Estimates for ideal, clean interfaces

According to ML-predicted r²SCAN+rVV10, Na2Te(110) (Fm-3m) with a Fe3Al2Si4(010) (Cmcm) overlayer (remark: this method failed a lab check: work of separation) has a work of separation (WoS) of 0.99 J m-2. According to ML-predicted r²SCAN+rVV10, BaTiO3(110) (P4mm) with a Mo3Ga(110) (Pm-3n) overlayer (remark: this method failed a lab check: work of separation) has a work of separation (WoS) of 2.11 J m-2.